compound	symmetry	theory	width of hyperbolic range [eV]
Al₅Mg₂Hf	I4/mmm, No. 139	ML-DFT (r2SCAN)	0.000
BiGaRh₄	Cmcm, No. 63	ML-DFT (r2SCAN)	0.000
SrAl₂Cu₈P₂Pt₃	P31m, No. 157	ML-DFT (r2SCAN)	0.000
Sc2ZrAs	Cmcm	ML-DFT (r2SCAN)	0.000
Bi₂Cu	C2/m, No. 12	ML-r2SCAN+rVV10	0.000
Hf3BeIn3Ga3Hg6	I41md	ML-DFT (r2SCAN)	0.000
Ba2Zn4BAl3	P-4m2	ML-DFT (r2SCAN)	0.000
CoY₆Sb₂	P6̄2m, No. 189	ML-r2SCAN+rVV10	0.000